According to ML-r²SCAN+rVV10 and r²SCAN, Ge₂SeS₂ (space group Cc) has an effective longitudinal optical phonon frequency of 30 meV.